Machine-learning estimates, not calculations

{"formula": "baddeleyite (zirconia)", "case": "complex of a Cr interstitial and Zr-site Mg", "xc": "ML-predicted DFT-HSE06", "remark": "shallow levels aren't counted", "ε(0/-1) − Ev [eV]": 3.29}
{"formula": "orthorhombic HfO2 (hafnium oxide)", "sg": "Pca2_1", "case": "complex of a H interstitial and Hf-site Ca", "xc": "estimated DFT-HSE06", "remark": "shallow levels aren't counted", "ε(+2/+1) − Ev [eV]": 0.5}